Estimates for ideal, clean interfaces

Within ML-r2SCAN+rVV10, P6422 TaSi2(0001) on R-3m Ti5Al2C3(0001) is found to have a work of separation of 4.77 J/m^2. cubic rubidium telluride (111)/orthorhombic InGaN2 (100) [wurtzite (11-20)] was studied in ML-r2SCAN+rVV10, where its work of separation equals 0.5 J/m^2. Within ML-r2SCAN+rVV10, cubic copper tantalum sulfide (110)/monoclinic barium orthotitanate (10-1) is found to have a work of separation of 1.02 J/m^2. Within ML-r2SCAN+rVV10, γ-Ni (100)/hexagonal Ti2AlC (0001) is found to have a work of separation of 5.28 J/m^2. Within ML-r2SCAN+rVV10, hexagonal tantalum disilicide (10-11)/orthorhombic iron carbide (010) is found to have a work of separation of 4.44 J/m^2. orthorhombic hafnium disilicide (021)/cubic germanium telluride (111) was studied in ML-r2SCAN+rVV10 (remark: this method failed a lab check: work of separation), where its work of separation equals 0.87 J/m^2. P63/mmc Ru(10-11) on Pm-3m PdCu3(111) was studied in ML-r2SCAN+rVV10, where its work of separation equals 4.04 J/m^2. Within ML-r2SCAN+rVV10, cubic Laves phase YRh2 (110)/tetragonal CoPt (100) is found to have a work of separation of 4.53 J/m^2. P6/mmm BaAg5(11-21) on Pnma Pt2Ge3(100) was studied in ML-r2SCAN+rVV10, where its work of separation equals 1.98 J/m^2. Within ML-r2SCAN+rVV10, B2 LiTl (110)/orthorhombic Ag2BaSnS4 (001) (remark: this method failed a lab check: work of separation) is found to have a work of separation of 0.8 J/m^2. orthorhombic lanthanum indate (001)/orthorhombic magnesium heptaboride (010) was studied in ML-r2SCAN+rVV10, where its work of separation equals 2.89 J/m^2. Within ML-r2SCAN+rVV10, Pnnm CuSe2(001) on P-31m CaSb2O6(11-20) (remark: this method failed a lab check: work of separation) is found to have a work of separation of 0.72 J/m^2. face-centered cubic thorium (100)/monoclinic titanium monoxide (20-1) was studied in ML-r2SCAN+rVV10, where its work of separation equals 1.84 J/m^2. CsCl-type TbMg (100)/tetragonal titanium trialuminide (001) was studied in ML-r2SCAN+rVV10, where its work of separation equals 2.97 J/m^2. Within ML-r2SCAN+rVV10, Pnma Mg2SiO4(101) on P4/nmm LaSF(001) is found to have a work of separation of 1 J/m^2. Within ML-r2SCAN+rVV10, orthorhombic bismuth indate (010)/orthorhombic lanthanum yttrium oxide (100) is found to have a work of separation of 2.27 J/m^2. Within ML-r2SCAN+rVV10, P63/mmc Ti2AlN(10-10) on P63/mmc Ru2B3(10-12) is found to have a work of separation of 3.93 J/m^2. Within ML-r2SCAN+rVV10, tetragonal SrNb4O6 (001)/tetragonal zinc silicon arsenide (101) (remark: this method failed a lab check: work of separation) is found to have a work of separation of 0.92 J/m^2. a cobalt (0001) coating on rock salt-type niobium nitride (110) was studied in ML-r2SCAN+rVV10 (remark: this method has passed no lab check, and failed one on pairs that react), where its work of separation equals 3.79 J/m^2. A15 Nb3Te (111)/orthorhombic Cu2SnTe3 (101) was studied in ML-r2SCAN+rVV10, where its work of separation equals 2.75 J/m^2. Within ML-r2SCAN+rVV10, rhombohedral NaHoS2 (10-14)/rhombohedral SnSb2Te4 (0001) is found to have a work of separation of 0.28 J/m^2. Pm-3m HfRu(110) on Pm-3m Sr3BiN(110) was studied in ML-r2SCAN+rVV10 (remark: this method failed a lab check: work of separation), where its work of separation equals 1.03 J/m^2. Within ML-r2SCAN+rVV10, B1 holmium arsenide (100)/cubic strontium oxide (100) (remark: this method failed a lab check: work of separation) is found to have a work of separation of 0.68 J/m^2. orthorhombic barium magnesium fluoride (010)/orthorhombic potassium trisulfide (100) was studied in ML-r2SCAN+rVV10, where its work of separation equals 0.37 J/m^2.